# Estimates from a network trained on simulations for known or invented materials (not simulated directly)

La5Ti2Ge3S5 in P2, monoclinic
functional: ML-r²SCAN
daylight through a 10 nm film: 40.6 %

SrAl6In4 intermetallic in P-6m2, hexagonal
functional: ML-r²SCAN
daylight through a 10 nm film: 11.5 %

cerium platinum antimonide (CePtSb) in P6_3/mmc, hexagonal
functional: ML-r2SCAN+rVV10
daylight through a 10 nm film: 29.2 %

La3Sr2 intermetallic in R-3m, rhombohedral
functional: ML-r²SCAN
daylight through a 10 nm film: 30.7 %

Cu4TaZn3 intermetallic in P4/mmm, tetragonal
functional: ML-r²SCAN
daylight through a 10 nm film: 40.6 %

barium copper silicide (Ba2Cu3Si) in Fmmm, orthorhombic
functional: ML-r²SCAN
daylight through a 10 nm film: 41.6 %

Li2As2P2W5O5 in Cmcm, orthorhombic
functional: ML-r²SCAN
daylight through a 10 nm film: 40.4 %

Sr2Ca2Zn15Ni6 intermetallic in I4/mmm, tetragonal
functional: ML-r²SCAN
daylight through a 10 nm film: 26.2 %